Surrogate-model predictions

formula  theory  remark  work of separation [J/m²]
P63/mmc Ti3Al(10-10) on P-3m1 TiS2(0001)  ML-predicted r²SCAN+rVV10  this method failed a lab check: work of separation  3.02
SrNbO<sub>3</sub>(100) [Pnma]/zirconium disilicide (021) [Cmcm] stack  ML-predicted r²SCAN+rVV10  -  2.09
aluminum(111) [Fm-3m]/copper gallium diselenide (103) [I-42d] stack  ML-predicted r²SCAN+rVV10  this method failed a lab check: work of separation  1.15
Fm-3m LaMg3(100) on P-62m Pd2Si(10-10)  ML-predicted r²SCAN+rVV10  -  2.96
P63/mmc Hf(10-11) on Pm-3m HfRu(100)  ML-predicted r²SCAN+rVV10  -  5.71
Ba(110) on InTaO4(−111) (wolframite structure)  ML-predicted r²SCAN+rVV10  this method failed a lab check: a work of adhesion's change between two substrates  2.38
Pd<sub>3</sub>B(001) [Pnma]/iron diphosphide (001) [Pnnm] stack  ML-predicted r²SCAN+rVV10  this method failed a lab check: work of separation  2.87
CoGa<sub>3</sub>(001) [P4<sub>2</sub>/mnm]/tantalum nitride (11-20) [P-62m] stack  ML-predicted r²SCAN+rVV10  -  2.4
V<sub>2</sub>MoO<sub>8</sub>(010) [Cmm2]/RbTmS<sub>2</sub>(10-14) [R-3m] stack  ML-predicted r²SCAN+rVV10  -  0.92
magnesium hydride (110) [P4<sub>2</sub>/mnm]/barium zinc fluoride (010) [Cmc2<sub>1</sub>] stack  ML-predicted r²SCAN+rVV10  -  0.62
PdCoO<sub>2</sub>(01-15) [R-3m]/pentatantalum trisilicide (110) [I4/mcm] stack  ML-predicted r²SCAN+rVV10  -  4.37
P63/mmc PdTe(10-11) on Fm-3m ScSb(100)  ML-predicted r²SCAN+rVV10  -  1.12
Al<sub>3</sub>Sc(111) coating on CuAl2-structured ditantalum silicide (112)  ML-predicted r²SCAN+rVV10  this method has passed no lab check, and failed one on pairs that react  3.21
barium orthostannate (001) [I4/mmm]/Ca<sub>4</sub>Sb<sub>2</sub>O(001) [I4/mmm] stack  ML-predicted r²SCAN+rVV10  -  0.55
magnesium(0001) coating on alumina(11−20) (corundum type)  ML-predicted r²SCAN+rVV10  this method failed a lab check: a work of adhesion's change between two substrates  1.12
iridium(111) [Fm-3m]/beryllium selenide (111)A [F-43m] stack  ML-predicted r²SCAN+rVV10  this method failed a lab check: work of separation  1.96
zinc sulfide (111)A [F-43m]/bismuth telluride (0001) [R-3m] stack  ML-predicted r²SCAN+rVV10  -  0.26
titanium carbide (100) [Fm-3m]/tungsten monoboride (112) [I4<sub>1</sub>/amd] stack  ML-predicted r²SCAN+rVV10  -  3.75
LaPb<sub>3</sub>(100) [Pm-3m]/zirconium carbide (100) [Fm-3m] stack  ML-predicted r²SCAN+rVV10  -  2.14
Zr<sub>2</sub>InN(10-10) [P6<sub>3</sub>/mmc]/dysprosium(10-10) [P6<sub>3</sub>/mmc] stack  ML-predicted r²SCAN+rVV10  -  1.98
gallium antimonide (111)B [F-43m]/RbTbSe<sub>2</sub>(0001) [R-3m] stack  ML-predicted r²SCAN+rVV10  -  0.49
zinc tungstate (010) [P2/c]/calcium oxide (100) [Fm-3m] stack  ML-predicted r²SCAN+rVV10  -  1.05
indium phosphide (110) [F-43m]/RbHoSe<sub>2</sub>(10-14) [R-3m] stack  ML-predicted r²SCAN+rVV10  -  0.56
F-43m GaAs(110) on I4/mcm AgAuF4(110)  ML-predicted r²SCAN+rVV10  -  0.78
Pnma YFeO3(001) on Pm-3m SrTiO3(110)  ML-predicted r²SCAN+rVV10  -  3.06
Pm-3m LaSn3(100) on Pm-3m LaPb3(100)  ML-predicted r²SCAN+rVV10  -  1.79
lead(110) [Fm-3m]/FeNi<sub>3</sub>(111) [Pm-3m] stack  ML-predicted r²SCAN+rVV10  -  2.14
Im-3m Na(110) on Fm-3m Co(111)  ML-predicted r²SCAN+rVV10  -  1.51
beryllium(0001) coating on ζ-Fe2N-structured dimolybdenum carbide (101)  ML-predicted r²SCAN+rVV10  this method has passed no lab check, and failed one on pairs that react  3.6
Cmmm BiTi8O7(010) on I41/amd MoB(001)  ML-predicted r²SCAN+rVV10  -  2.89
Pnma PtSi(011) on P-3m1 CaMg2Sb2(10-11)  ML-predicted r²SCAN+rVV10  this method failed a lab check: work of separation  1.21
LaZn<sub>5</sub>(10-10) [P6/mmm]/AlGaAs<sub>2</sub>(001) [P-4m2] [zincblende (100)] stack  ML-predicted r²SCAN+rVV10  this method failed a lab check: work of separation  2